Machine-learning estimates for possibly hypothetical materials

When AlGaN2 (0001) with a Pt overlayer is calculated with ML-r2SCAN with HSE06 band edges (remark: this method failed a lab check), the Φ_Bn is 2.54 eV.